Machine-learning estimates, not calculations

The (C_i–Ga_Al) defect complex in corundum (alumina) was studied in estimated HSE06 (remark: shallow levels aren't counted), where its transition level ε(+2/+1) measured from the VBM equals 2.51 eV.

Within estimated HSE06, the (H_i–Cr_C) defect complex in carbon (C) [Fd-3m, #227] (remark: shallow levels aren't counted) is found to have a transition level ε(0/-1) measured from the VBM of 4.21 eV.